Estimated by a model fitted to DFT

{"compound": "o-HfO2", "space_group": "Pca2_1", "system": "Ta_Hf–C_Hf pair", "method": "ML-predicted hybrid DFT (HSE06)", "remark": "shallow levels aren't counted", "transition level above valence band (-7/-8) [eV]": 5.96}
{"compound": "monoclinic ZrO2", "space_group": "P21/c", "system": "Ca on Zr's site next to interstitial Cl", "method": "ML-hybrid DFT (HSE06)", "binding energy (positive if they attract) (Fermi level at mid-gap) [eV]": 0.83}
{"compound": "rhombohedral YOF", "system": "diffusion of the Ca_Y-V_Y complex, -4 charge state", "method": "ML-estimated DFT (r2SCAN)", "migration barrier [eV]": 2.89}
{"compound": "tetragonal HfSiO4", "space_group": "I4_1/amd", "system": "Zr_Si–Be_Hf pair", "method": "estimated hybrid DFT (HSE06)", "remark": "shallow levels aren't counted", "transition level above valence band (+2/+1) [eV]": 0.06}
{"compound": "alpha-quartz SiO2", "system": "Cu_i–B_Si pair", "method": "estimated hybrid DFT (HSE06)", "remark": "shallow levels aren't counted", "transition level above valence band (0/-2) [eV]": 6.86}
{"compound": "HfZrO4", "space_group": "Pc", "system": "Ca on Hf's site next to interstitial H, an ordered alloy", "method": "estimated hybrid DFT (HSE06)", "remark": "shallow levels aren't counted", "transition level above valence band (+1/-1) [eV]": 0.98}
{"compound": "wurtzite AlN", "space_group": "P63mc", "system": "P on Al's site next to Y on Al's site", "method": "ML-predicted hybrid DFT (HSE06)", "binding energy (positive if they attract) (Fermi level at mid-gap) [eV]": 0.27}
{"compound": "hexagonal GaN", "system": "Mn_Ga–Hf_Ga pair", "method": "estimated hybrid DFT (HSE06)", "binding energy (positive if they attract) (Fermi level at the valence band's top) [eV]": -0.67}
{"compound": "3C-SiC", "space_group": "F-43m", "system": "Ti_Si–Be_C pair", "method": "surrogate hybrid DFT (HSE06)", "remark": "shallow levels aren't counted", "transition level above valence band (+1/0) [eV]": 0.42}
{"compound": "alpha-quartz GeO2", "system": "C_O–Al_Ge pair", "method": "ML-hybrid DFT (HSE06)", "remark": "shallow levels aren't counted", "transition level above valence band (+4/+3) [eV]": 1.25}
{"compound": "tetragonal ZrSiO4", "space_group": "I4_1/amd", "system": "Sr_Zr–Mn_Zr pair", "method": "ML-predicted hybrid DFT (HSE06)", "binding energy (positive if they attract) (Mn_Zr(0) + Sr_Zr(-1) → Mn_Zr–Sr_Zr(-1)) [eV]": 0.97}
{"compound": "alpha-SnO", "system": "Sc_Sn–Sc_Sn pair", "method": "estimated hybrid DFT (HSE06)", "binding energy (positive if they attract) (between neutral defects) [eV]": 0.99}
{"compound": "sapphire (Al2O3)", "system": "Al_i–As_O pair", "method": "ML-hybrid DFT (HSE06)", "binding energy (positive if they attract) (As_O(+3) + Al_i(+3) → As_O–Al_i(+6)) [eV]": -1.92}
{"compound": "rutile TiO2", "system": "migration of the tin interstitial, +2 charge state", "method": "surrogate DFT (r2SCAN)", "migration barrier [eV]": 1.41}
{"compound": "wurtzite ZnO", "space_group": "P63mc", "system": "P on O's site next to interstitial Cu", "method": "surrogate hybrid DFT (HSE06)", "remark": "shallow levels aren't counted", "transition level above valence band (+2/+1) [eV]": 0.53}
{"compound": "C", "space_group": "Fd-3m", "system": "Ca on C's site next to Li on C's site", "method": "estimated hybrid DFT (HSE06)", "remark": "shallow levels aren't counted", "transition level above valence band (+1/0) [eV]": 1.16}
{"compound": "rhombohedral LaAlO3", "space_group": "R-3c", "system": "Be on Al's site next to Mg on Al's site", "method": "estimated hybrid DFT (HSE06)", "binding energy (positive if they attract) (Fermi level at mid-gap) [eV]": -0.08}
{"compound": "beta-Ga2O3", "space_group": "C2/m", "system": "V_O–Sc_Ga pair", "method": "ML-hybrid DFT (HSE06)", "binding energy (positive if they attract) (Sc_Ga(0) + v_O(0) → Sc_Ga–v_O(0)) [eV]": -0.17}
{"compound": "c-Si", "system": "Cu_i–Co_i pair", "method": "surrogate hybrid DFT (HSE06)", "binding energy (positive if they attract) (Fermi level at mid-gap) [eV]": -0.17}
{"compound": "zincblende GaP", "space_group": "F-43m", "system": "K_Ga–Ba_Ga pair", "method": "ML-hybrid DFT (HSE06)", "remark": "shallow levels aren't counted", "transition level below conduction band (-2/-3) [eV]": 0.91}
{"compound": "ordered crystalline ZnGaInO4", "system": "migration of the titanium interstitial, +2 charge state", "method": "estimated DFT (r2SCAN)", "migration barrier [eV]": 1.08}